ML-HSE06 with spin-orbit coupling where it matters, over all directions predicts that ZrGa$_2$Ag$_2$PbO$_8$ [Fmmm] has an electron effective mass m* of 0.34 m_0.